compound & symmetry & functional & remark & highest zone-center phonon [cm-1] \\
\hline
NaPaP2 & R-3m, rhombohedral & ML-r2SCANh & without LO-TO splitting & 311 \\
SrHfTi4C4 & Aem2, orthorhombic & ML-r²SCAN & without LO-TO splitting & 694 \\
EuHCl & P4/nmm & ML-r²SCAN & without LO-TO splitting & 967 \\
Sr2Zn(BO3)2 & C2/m, monoclinic & ML-r2SCAN0 & without LO-TO splitting & 1305 \\
Hf5ZnB8 & R-3m, rhombohedral & ML-r²SCAN & without LO-TO splitting & 774 \\
ordered Ga0.25Al0.75N & Cm, monoclinic & ML-r²SCAN & without LO-TO splitting & 754 \\
BaSb2 & P2_1/c, monoclinic & ML-r²SCAN & without LO-TO splitting & 164 \\
TiS2I2 & C2/m & ML-r2SCAN+rVV10 & without LO-TO splitting & 555 \\
RbUBS4 & P2_1/m, monoclinic & ML-r²SCAN & without LO-TO splitting & 668 \\
CdAlSbTe & R3m, rhombohedral & ML-r2SCAN+rVV10 & without LO-TO splitting & 308 \\
PbAs2O6 & P-31m, trigonal & ML-r²SCAN & without LO-TO splitting & 722 \\
AlVSiBO6 & C2, monoclinic & ML-r2SCAN+U & without LO-TO splitting & 1100 \\
Rh2ZnOF6 & P2_1/c, monoclinic & ML-r²SCAN & without LO-TO splitting & 654 \\
BaAlGeH & P3m1 & ML-r²SCAN & without LO-TO splitting & 1305 \\
KIr2O4 & Pmmn, orthorhombic & ML-r²SCAN & without LO-TO splitting & 620 \\
LaY2V6Se6S12 & R3m & ML-r2SCAN+rVV10 & without LO-TO splitting & 444 \\
NaAlTe2 & C2, monoclinic & ML-r²SCAN & without LO-TO splitting & 339 \\
Mg9Ti4Se3O23 & P-1 & ML-r²SCAN & without LO-TO splitting & 847 \\
Sc2(CN2)3 & R-3c, rhombohedral & ML-r²SCAN & without LO-TO splitting & 2193 \\
SiSnGe2 & C2/m & ML-r2SCAN+rVV10 & without LO-TO splitting & 422 \\
Ba2CaAl2P4 & C2/m & ML-r2SCAN+rVV10 & without LO-TO splitting & 438 \\
Y2S6O21 & P-1, triclinic & ML-PBE0 & without LO-TO splitting & 1411 \\
MnAl2Br8 & Pca21 & ML-r2SCAN+U+rVV10 & without LO-TO splitting & 447 \\
RbNaGeO3 & C2/c & ML-HSE & without LO-TO splitting & 838 \\
GaSn3TeIrSe8 & C2/m, monoclinic & ML-r2SCAN+rVV10 & without LO-TO splitting & 244 \\
Gd2ScNbO7 & Imma & ML-r²SCAN & without LO-TO splitting & 830 \\
C5H11CuN3O3 & P-1, triclinic & ML-r2SCAN+rVV10 & without LO-TO splitting & 3446 \\
Y5Ge2As3Rh3O2 & F-43m & ML-r²SCAN & without LO-TO splitting & 417 \\
Sc4NS3Cl3 & P6_3mc, hexagonal & ML-r²SCAN & without LO-TO splitting & 613 \\
CsCuMnF6 & P-1 & ML-r²SCAN & without LO-TO splitting & 577 \\
ScGa2Sb3 & Cc, monoclinic & ML-r2SCAN+rVV10 & without LO-TO splitting & 252 \\
Ba3ZnO4 & Pmm2, orthorhombic & ML-r²SCAN & without LO-TO splitting & 477 \\